Surrogate-model predictions for real and hypothetical materials (not calculations):

When Y₀.₇Hf₀.₃S₁.₆₅ on a GaN substrate is calculated with ML-r2SCAN with hybrid band edges (remark: a learned potential made the glass; this method failed a lab check), the electron barrier is 1.0 eV.
We ran ML-r2SCAN with hybrid band edges on TbO₀.₉₁N₀.₃₉ on a GaN substrate (remark: a learned potential made the glass; this method failed a lab check; 4f levels left out) and found that its electron barrier is 0.7 eV.
When Nb₀.₈P₀.₂O₂.₅ on a GaN substrate is calculated with ML-r2SCAN with hybrid band edges (remark: a learned potential made the glass; this method failed a lab check), the electron barrier is 1.0 eV.
We ran ML-r2SCAN with hybrid band edges on amorphous Al0.5Be0.5O1.07N0.12 on GaN (remark: a learned potential made the glass; this method failed a lab check) and found that its electron barrier is 2.6 eV.
We ran ML-r2SCAN with hybrid band edges on Al₀.₅Si₀.₅O₁.₀₇N₀.₄₆ on a 3C-SiC substrate (remark: a learned potential made the glass; this method failed a lab check) and found that its electron barrier is 2.8 eV.
When Ge₀.₆Ga₀.₄O₁.₈ on a GaN substrate is calculated with ML-r2SCAN with hybrid band edges (remark: a learned potential made the glass; this method failed a lab check), the electron barrier is 0.8 eV.
When Ta₀.₉Ga₀.₁O₂.₄ on a GaN substrate is calculated with ML-r2SCAN with hybrid band edges (remark: a learned potential made the glass; this method failed a lab check), the electron barrier is 1.3 eV.
We ran ML-r2SCAN with hybrid band edges on Ta₀.₆La₀.₄O₂.₁ on an InGaAs₂ substrate (remark: a learned potential made the glass; this method failed a lab check) and found that its electron barrier is 2.6 eV.
When amorphous HfMgO3 on Ga2AsP is calculated with ML-r2SCAN with hybrid band edges (remark: a learned potential made the glass; this method failed a lab check), the electron barrier is 1.7 eV.
We ran ML-r2SCAN with hybrid band edges on amorphous Nb0.7Ga0.3O2.2 on SiGe (remark: a learned potential made the glass; this method failed a lab check) and found that its electron barrier is 0.7 eV.
We ran ML-r2SCAN with hybrid band edges on TiO₂ on a SiGe substrate (remark: a learned potential made the glass; this method failed a lab check) and found that its electron barrier is 0.4 eV.
We ran ML-r2SCAN with hybrid band edges on Nb₀.₈Ti₀.₂O₁.₇₅N₀.₄₄ on a 1L WSe₂ substrate (remark: a learned potential made the glass; this method failed a lab check) and found that its electron barrier is -0.6 eV.
We ran ML-r2SCAN with hybrid band edges on Be₂Ta₂O₇ on a Ge substrate (remark: a learned potential made the glass; this method failed a lab check) and found that its electron barrier is 2.1 eV.
We ran ML-r2SCAN with hybrid band edges on Hf₀.₉Ba₀.₁O₁.₉ on a 1L WS₂ substrate (remark: a learned potential made the glass; this method failed a lab check) and found that its electron barrier is 2.4 eV.
We ran ML-r2SCAN with hybrid band edges on Nb₀.₉Si₀.₁O₂.₄₅ on an InGaP₂ substrate (remark: a learned potential made the glass; this method failed a lab check) and found that its electron barrier is 0.6 eV.
When Si₀.₇Al₀.₃O₀.₇₄N₀.₇₄ on a 4H-SiC substrate is calculated with ML-r2SCAN with hybrid band edges (remark: a learned potential made the glass; this method failed a lab check), the electron barrier is 1.7 eV.
When Nd₀.₈Er₀.₂O₁.₅ on a GaN substrate is calculated with ML-r2SCAN with hybrid band edges (remark: a learned potential made the glass; this method failed a lab check; 4f levels left out), the electron barrier is 1.3 eV.
When B₂O₃ on a SiGe₃ substrate is calculated with ML-r2SCAN with hybrid band edges (remark: a learned potential made the glass; this method failed a lab check), the electron barrier is 4.5 eV.
We ran ML-r2SCAN with hybrid band edges on Si₀.₇Ta₀.₃O₂.₁₅ on an InSb substrate (remark: a learned potential made the glass; this method failed a lab check) and found that its electron barrier is 3.4 eV.
When Al₀.₉Ga₀.₁O₀.₉₁N₀.₃₉ on a GaN substrate is calculated with ML-r2SCAN with hybrid band edges (remark: a learned potential made the glass; this method failed a lab check), the electron barrier is 1.7 eV.
When Fe₀.₆Pr₀.₄O₁.₅ on a GaAs substrate is calculated with ML-r2SCAN with hybrid band edges (remark: a learned potential made the glass; this method failed a lab check; 4f levels left out), the electron barrier is 1.5 eV.
We ran ML-r2SCAN with hybrid band edges on Zr₀.₈Al₀.₂O₁.₉ on a 3C-SiC substrate (remark: a learned potential made the glass; this method failed a lab check) and found that its electron barrier is 2.1 eV.
We ran ML-r2SCAN with hybrid band edges on Ti₀.₆Zr₀.₄O₂ on a Si substrate (remark: a learned potential made the glass; this method failed a lab check) and found that its electron barrier is 0.3 eV.
When Zn₀.₆Y₀.₄O₀.₇₃N₀.₃₁ on a 4H-SiC substrate is calculated with ML-r2SCAN with hybrid band edges (remark: a learned potential made the glass; this method failed a lab check), the electron barrier is -1.2 eV.